Estimates, from a fitted model

# ML-estimated unit-cell parameter a [Å]; ML-estimated bulk modulus B [GPa]; ML-estimated highest phonon frequency [cm⁻¹]
BaBrCl (P4/nmm) 4.69 32 180
ClMoO5RbV (P4/nmm) 6.7 24 1000
HfMoTi (Im-3m) 3.28 140 260
IrAs2.4C0.6 (Im-3) 8.3 170 580
LaGe7Ir3 (R-3c) 8.5 150 280
InMn4Yb (F-43m) 7.1 80 260
KYW3O8 (R-3) 7.4 150 830
CaAlGeH (P3m1) 4.11 49 1200